A fitted model's guesses for real and hypothetical materials

| crystal | space group | case | method | remark | result |
|---|---|---|---|---|---|
| Cu$_2$Ta$_8$O$_{21}$ | C2/m, No. 12 | neutral copper monovacancy (V$_{\mathrm{Cu}}$), under copper-rich conditions | ML-DFT-r2SCAN | - | formation energy -0.31 eV |
| RbCaSnS$_3$ | C2/m, No. 12 | - | ML-DFT-HSE06 | - | predicted band gap 2.27 eV |
| InAs$_{0.3125}$P$_{0.6875}$/GaAs heterojunction, (110) orientation, at the in-plane lattice constant of GaP | - | - | ML-HSE06+SOC | this method failed a lab check | hole barrier from the first layer into the second 0.02 eV |
| Cs$_6$ZnSe$_4$ | P6$_3$mc, No. 186 | - | ML-r²SCAN+rVV10 | - | hole mass 3.8 m_e |
| Ta3AlZr2 | P63/mmc | Al and Ta on each other's sites, charge: 0 | ML-DFT-r2SCAN | - | energy to exchange two nearby atoms 0.20 eV |
| Ta$_3$Zn$_3$N(111) | Fd-3m, No. 227 | - | ML-DFT-r2SCAN | - | work function 4.30 eV |
| crystalline Sc3Rh on amorphous HfSiO4 | - | - | ML-DFT-r2SCAN | a learned potential made the glass | unrelaxed work of separation 3.45 J/m² |
| In$_{0.25}$Ga$_{0.75}$As/InAs$_{0.125}$P$_{0.875}$ heterojunction, (001) orientation, at the in-plane lattice constant of GaAs | - | - | ML-HSE06+SOC | this method failed a lab check | hole barrier from the first layer into the second 0.29 eV |
| Sn$_4$SbTe$_2$Se | P2/m, No. 10 | - | ML-r²SCAN+rVV10 | - | plasma frequency 4.48 eV |
| Li$_2$GaMoO$_4$(100) | P2/c, No. 13 | from the bulk band edges | ML-DFT-HSE06 | - | ionization energy 4.06 eV |
| Ba2SrCa | F-43m | - | ML-DFT-r2SCAN | - | shear modulus 6.2 GPa |
| Dy$_2$O$_3$ (110) with a hexagonal La (0001) overlayer | - | - | ML-r²SCAN+rVV10 | this method failed a lab check | work of separation 1.44 J/m² |
| ZrSi | Pnma, No. 62 | Si_Zr–Zr_Si double antisite, charge: 0 | ML-DFT-r2SCAN | - | energy to exchange two nearby atoms 5.86 eV |
| ZrVSi on ZnO(0001) | - | - | ML-DFT-r2SCAN | - | interface energy -2.84 J/m² |
| C$_{44}$H$_{22}$F$_4$N$_4$ | P-1, No. 2 | - | ML-r²SCAN+rVV10 | - | mean electron effective mass 2.9 m_e |
| Ba$_2$PoO$_5$ | C2/c, No. 15 | - | ML-DFT-r2SCAN | - | mean electron effective mass 0.68 m_e |
| a-Ge-As-Te-S (23 at.% As, 18 at.% Te and 13 at.% S, balance Ge) | - | - | ML-r²SCAN+rVV10 | a learned potential made the glass | Young's modulus 38.6 GPa |
| ThZnAsN | P4/nmm, No. 129 | - | ML-r²SCAN+rVV10 | - | bulk modulus 90 GPa |
| P63/mmc Co(0001) on P-1 HfZrO4(001) [baddeleyite (001)] | - | - | ML-r²SCAN+rVV10 with HSE06 band edges | this method failed a lab check | electron barrier 1.49 eV |
| P6422 TaSi2(0001) on Pm-3m CoGa(111) | - | - | ML-r²SCAN+rVV10 | this method failed a lab check | work of separation 4.67 J/m² |
| BaEu2O4 | Pnma | (001) surface, from the bulk band edges | ML-DFT-r2SCAN | - | ionization energy 4.11 eV |
| ZnBe$_3$Se$_4$ | P-43m, No. 215 | manganese incorporated on the zinc sublattice (Mn$_{\mathrm{Zn}}$), in the growth limit that most favours this defect | ML-r²SCAN with HSE06 band edges | further charges may be stable | formation energy with Fermi level in mid gap 0.13 eV |
| Rb$_2$HfBr$_5$F(111) | I4mm, No. 107 | - | ML-r²SCAN+rVV10 | - | surface energy 0.19 J/m2 |
| Sr$_4$PTe$_2$I | Pmn2$_1$, No. 31 | temperature: 300 | ML-r²SCAN+rVV10 | - | mean lattice thermal conductivity with one isotope of each element at 300 K by the Boltzmann equation in r2SCAN 1.14 W/(m K) |